Surrogate-model predictions

Within estimated HSE06 hybrid DFT, vacancy-mediated molybdenum diffusion on the carbon sublattice in SiC in P63mc (4H, 1- charge state) is found to have a migration barrier of 4.23 eV. Within estimated HSE06 hybrid DFT, Nb on Al's site next to interstitial O in wurtzite AlN in P63mc (remark: shallow levels aren't counted) is found to have a (2+/0) thermodynamic transition level above the valence band edge of 1.74 eV. Sr on Hf's site next to interstitial Cr in monoclinic HfO2 in P21/c was studied in ML-predicted HSE06 hybrid DFT, where its binding energy (Sr_Hf^2- + Cr_i^3+ → (Sr_Hf-Cr_i)^+, positive means attraction) equals 1.94 eV. The C_O–Cr_i center in HfZrO4 in Pc (ordered arrangement of the alloy atoms) was studied in surrogate HSE06 hybrid DFT, where its binding energy (neutral pair from neutral constituents, positive means attraction) equals 2.84 eV. The Hf_Zr–W_Zr center in monoclinic ZrO2 was studied in ML-predicted HSE06 hybrid DFT, where its binding energy (Hf_Zr^0 + W_Zr^- → (Hf_Zr-W_Zr)^-, positive means attraction) equals -0.02 eV. Within estimated HSE06 hybrid DFT, the Cd_In–Ga_P center in InP (remark: shallow levels aren't counted) is found to have a (+/0) thermodynamic transition level above the valence band edge of 0.43 eV. The Be_Zn–Re_In center in InGaZnO4 in P2/m (ordered arrangement of the alloy atoms) was studied in ML-estimated HSE06 hybrid DFT (remark: shallow levels aren't counted), where its (2+/+) thermodynamic transition level above the valence band edge equals 2.22 eV. Within estimated HSE06 hybrid DFT, F on O's site next to interstitial N in alpha-Al2O3 in R-3c (remark: shallow levels aren't counted) is found to have a (3+/2+) thermodynamic transition level above the valence band edge of 1.09 eV. Within surrogate HSE06 hybrid DFT, the Sb_Y–Si_O center in cubic Y2O3 in Ia-3 (remark: shallow levels aren't counted) is found to have a (6+/4+) thermodynamic transition level above the valence band edge of 1.85 eV. Se on O's site next to a vacancy of O in bixbyite In2O3 in Ia-3 was studied in ML-estimated HSE06 hybrid DFT, where its binding energy (Se_O^4+ + V_O^2+ → (Se_O-V_O)^6+, positive means attraction) equals -1.74 eV. The In_Ga–Mn_Ga center in beta-Ga2O3 was studied in surrogate HSE06 hybrid DFT (remark: shallow levels aren't counted), where its (2+/+) thermodynamic transition level above the valence band edge equals 0.53 eV. Within ML-HSE06 hybrid DFT, the W_Ti–H_i center in anatase TiO2 in I41/amd is found to have a binding energy (W_Ti^2+ + H_i^+ → (W_Ti-H_i)^3+, positive means attraction) of -0.11 eV.